# Neural-network predictions for materials that may not exist

We ran ML-r2SCAN+rVV10 with HSE06 band edges on Fd-3m HfW2(100) on Fd-3m CoAl2O4(100) (remark: this method failed a lab check) and found that its electron barrier is 2.5 eV.
When Sr3Y2UP6 in C2/m, No. 12 is calculated with ML-r2SCAN+rVV10, the shear modulus is 46 GPa.